Neural-network predictions for known or invented materials (not simulated directly)

crystal & space group & theory & hole effective mass m$_{p}$* [m_0] \\
\hline
Nb2Al2P2Se13S4 & Cc & ML-r2SCAN & 5.2 \\
Tl$_{2}$SeO$_{4}$ & No. 121 & ML-r2SCAN & 1.43 \\